B6InTi4 in Cmmm / ML-r2SCAN / shear modulus 165 GPa
Pd2O(SO4) in P222, (311) surface / ML-r2SCAN+rVV10 / ionization energy 6.5 eV
Sr3ZrTi2O9 in P-3m1 / ML-PBEsol / shear modulus 106 GPa
K6Pb4Rb2Sb8SrY3 in Ibam / ML-r2SCAN+rVV10 / energy of formation -0.7 eV/atom
Sb3Th5Zr (0001) surface in P6_3/mcm / ML-r2SCAN+rVV10 / work function 3.2 eV
CuMgNbO4 (112) surface in Cmcm, from the bulk band edges / ML-r2SCAN / ionization energy 5.2 eV
WMoS4 in Amm2, As on S's site / ML-r2SCAN+rVV10 with HSE06 band edges (remark: further charges may be stable) / transition level above valence band (0/-1) 0.1 eV
AsK2S3 in C2/m / ML-HSE06 / predicted band gap 3.0 eV
AgTe2Y in Cmc2_1 / ML-r2SCAN / static permittivity 18
LaBiZnO4 in C2/c / ML-r2SCAN+rVV10 / predicted band gap 2.7 eV
CaO13Si3Y4 in P6_3 / ML-r2SCAN / hole mass 5 m_e
Al2Cl9Ga (01-11) surface in P-3m1, from the bulk band edges / ML-HSE06 / ionization energy 9.1 eV